Surrogate-model predictions for real and hypothetical materials

Compound & Theory & Remark & Predicted Tauc gap [eV] \\
\hline
amorphous Al–Ta–La–O (18 at.% Al, 15 at.% Ta, 1 at.% La and 66 at.% O) & ML-r2SCAN with HSE06's shift & a learned potential made the glass; this method failed a lab check & 4.94 \\
amorphous Y52Si48 oxynitride with 30% N & ML-r2SCAN with HSE06's shift & a learned potential made the glass; this method failed a lab check & 4.53 \\
amorphous Hf–Al–Mg–O–N (20.3 at.% Hf, 13.7 at.% Al, 5.1 at.% Mg, 50.6 at.% O and 10.4 at.% N) & ML-r2SCAN with HSE06's shift & a learned potential made the glass; this method failed a lab check & 4.34 \\
amorphous La80Nb12Ta8 oxide & ML-r2SCAN with HSE06's shift & a learned potential made the glass; this method failed a lab check & 4.72 \\
amorphous P57Si43 oxynitride with 13% N & ML-r2SCAN with HSE06's shift & a learned potential made the glass; this method failed a lab check & 6.45 \\
amorphous Mo64Nb21Zr15 oxide & ML-r2SCAN with HSE06's shift & a learned potential made the glass; this method failed a lab check & 4.00 \\
amorphous AgAlSb (atomic ratio Ag:Al:Sb = 64:7:29) & ML-r2SCAN with HSE06's shift & a learned potential made the glass; this method failed a lab check & 1.31 \\
amorphous Ta52Si33Ir15 oxide & ML-r2SCAN with HSE06's shift & a learned potential made the glass; this method failed a lab check & 4.52 \\
amorphous Ga52Zr30B18 oxide & ML-r2SCAN with HSE06's shift & a learned potential made the glass; this method failed a lab check & 4.97 \\
amorphous Cu57Hf35Nb8 oxide & ML-r2SCAN with HSE06's shift & a learned potential made the glass; this method failed a lab check & 3.87 \\
amorphous WGeSe (atomic ratio W:Ge:Se = 58:18:24) & ML-r2SCAN with HSE06's shift & a learned potential made the glass; this method failed a lab check & 2.25 \\
amorphous AgTeSe (atomic ratio Ag:Te:Se = 3:35:62) & ML-r2SCAN with HSE06's shift & a learned potential made the glass; this method failed a lab check & 0.72 \\
amorphous Y–Si–In–O (18.9 at.% Y, 14.5 at.% Si, 3.7 at.% In and 62.9 at.% O) & ML-r2SCAN with HSE06's shift & a learned potential made the glass; this method failed a lab check & 5.28 \\
amorphous Al36Ta32Hf24La8 oxide & ML-r2SCAN with HSE06's shift & a learned potential made the glass; this method failed a lab check & 5.02 \\
amorphous Al–Hf–O–N (22.7 at.% Al, 18.6 at.% Hf, 33.4 at.% O and 25.2 at.% N) & ML-r2SCAN with HSE06's shift & a learned potential made the glass; this method failed a lab check & 3.84 \\
amorphous Ta–Ge–Nb–Ti–O (15.5 at.% Ta, 10.6 at.% Ge, 2.1 at.% Nb, 2.1 at.% Ti and 69.6 at.% O) & ML-r2SCAN with HSE06's shift & a learned potential made the glass; this method failed a lab check & 4.67 \\